| Crystal | Symmetry | Method | Remark | Result |
|---|---|---|---|---|
| amorphous GeO2–Nb2O5–TiO2 (73.2 mol% GeO2, 22 mol% Nb2O5, 4.9 mol% TiO2) | - | ML-r2SCAN with HSE06's shift | a learned potential made the glass; this method failed a lab check | estimated Tauc gap 4.7 eV |
| orthorhombic LaGaO3(100) covered by orthorhombic GeAsSe(001) | - | ML-r2SCAN+rVV10 with HSE06 band edges | - | valence offset (film less substrate) 1.2 eV |
| AsS6Y5 | P-62m, #189 | ML-r²SCAN | - | shear modulus 35 GPa |
| P-6m2 MoP(10-10) on F-43m AlP(110) | - | ML-r2SCAN+rVV10 with HSE06 band edges | this method failed a lab check | electron barrier 0.6 eV |